Estimated by a model fitted to DFT

[ML-estimated hybrid DFT (HSE06)] m-O2Zr, Ba_Zr–Se_O center: binding energy Eb (neutral pair from neutral constituents, positive = bound) = 1.94 eV
[estimated hybrid DFT (HSE06)] α-quartz O2Si, Ag_Si–As_O center: binding energy Eb ((Ag_Si–As_O)^{-4} from Ag_Si^{-3} + As_O^{-1}, positive = bound) = -0.86 eV